compound, symmetry, case, theory, remark, result
(11-20)-oriented RbSn2As3O12 surface, #167, -, ML-r²SCAN, -, ionization energy 7.66 eV
"a-Hf–Ge–Al–O (17.3 at.% Hf, 9.4 at.% Ge, 8 at.% Al and 65.3 at.% O)", -, -, ML-r2SCAN+rVV10, a learned potential made the glass, Young modulus 127 GPa
NbMn3Zr2, #194, -, ML-r²SCAN, -, estimated energy gap 0.00 eV
(121)-oriented Al3P surface, #62, -, ML-r²SCAN, -, specific surface energy 0.74 J/m^2
(130)-oriented Sn2CoY surface, #63, -, ML-r²SCAN, -, specific surface energy 0.90 J/m^2
GaCdCuS3, #8, -, ML-r²SCAN, -, ε∞ (r2SCAN) 7.17
ScBa2GeO3, #129, -, ML-r²SCAN, -, ρ(300 K) 54 μΩ cm
NiCoSe4, P21/c, "neutral Se vacancy, Se-rich", ML-r²SCAN, -, energy of formation 1.39 eV
C14H14CuN4O6, #2, "O_i, in the growth environment that most promotes this defect", ML-r2SCAN with HSE06 band edges, further charges may be stable, E_form (EF at midgap) 1.95 eV
Al3LuO6, #129, -, ML-r²SCAN, without LO-TO splitting, highest optical phonon frequency at Γ 899 cm-1
MgCd2Se2S, Cc, -, ML-r²SCAN, -, estimated energy gap 1.92 eV
(010)-oriented GaMo2B2 surface, #59, -, ML-r²SCAN, -, WF 4.02 eV
(101)-oriented Sn2Ir2La surface, #129, -, ML-r2SCAN+rVV10, -, WF 3.49 eV
GaAs0.5625P0.4375/Al0.1875Ga0.8125P0.5625Sb0.4375 on AlP(001), -, -, ML-HSE06 + SOC, this method failed a lab check, valence band discontinuity ΔEv (positive if higher in GaAs0.5625P0.4375) -0.60 eV
Pt6NiRe2, #69, -, ML-HSE, -, estimated energy gap 0.00 eV
amorphous Sc0.9Hf0.1O1.55 on monolayer MoS2, -, -, ML-r2SCAN with hybrid band edges, a learned potential made the glass; this method failed a lab check, conduction-band offset ΔEc (Sc0.9Hf0.1O1.55 relative to MoS2) 2.76 eV